Approximate values from a learned model for known or invented materials (not first-principles results):

orthorhombic CaNi₂Al₃ intermetallic (space group Cmcm, no. 63) | ML-r2SCAN meta-GGA | shear modulus μ 55 GPa
trigonal SrMg₂SbAs (space group P3m1, no. 156) | ML-HSE06 hybrid DFT | high-frequency dielectric constant 8.1
In0.0625Al0.125Ga0.8125As0.75P0.25/GaP0.25Sb0.75 on GaSb(001) | ML-HSE06 with spin–orbit coupling (remark: this method failed a lab check) | E_c(GaP₀.₂₅Sb₀.₇₅) - E_c(In₀.₀₆₂₅Al₀.₁₂₅Ga₀.₈₁₂₅As₀.₇₅P₀.₂₅) 0.36 eV
orthorhombic CsCuTe (cesium copper telluride) (space group Cmcm, no. 63), neutral copper vacancy, Cu-rich regime | ML-r²SCAN+rVV10 | formation enthalpy 0.26 eV
P₂O₅/GaAs interface | ML-r²SCAN with hybrid band edges (remark: a learned potential made the glass; this method failed a lab check) | E_c(P₂O₅) - E_c(GaAs) 3.91 eV
GaAs/In₀.₉₃₇₅Al₀.₀₆₂₅As₀.₉₃₇₅Sb₀.₀₆₂₅ heterojunction, coherently strained to (001)-oriented In₀.₇₅Al₀.₂₅As | ML-HSE06 with spin–orbit coupling (remark: this method failed a lab check) | E_v(GaAs) - E_v(In₀.₉₃₇₅Al₀.₀₆₂₅As₀.₉₃₇₅Sb₀.₀₆₂₅) 0.12 eV
orthorhombic KPtSbSe₃ (space group P2₁2₁2₁, no. 19) | ML-HSE06 hybrid DFT | predicted E_g 1.73 eV
rhombohedral CuSCN (space group R3m, no. 160), interstitial lithium atom | ML-HSE06 hybrid DFT (remark: further charges may be stable) | ε(+/0) − E_v 2.14 eV
BiOBr monolayer/Au(111) | ML-r²SCAN+rVV10 with HSE06 band edges (remark: this method failed a lab check) | barrier height Φ_Bn -0.08 eV
monoclinic Ga₄Al₅Sb₉ (gallium aluminum antimonide) (space group C2, no. 5), gallium-on-aluminum antisite defect | ML-r²SCAN+rVV10 with HSE06 band edges (remark: further charges may be stable) | ε(+/0) − E_v 0.01 eV
Pnma GeSe(100) on I4/mmm Sr4As2O(101) | ML-r²SCAN+rVV10 with HSE06 band edges | E_v(GeSe) - E_v(Sr₄As₂O) -0.24 eV
monolayer GaSe on Co(10-10) | ML-r²SCAN+rVV10 | ideal work of separation (unrelaxed) 0.79 J/m^2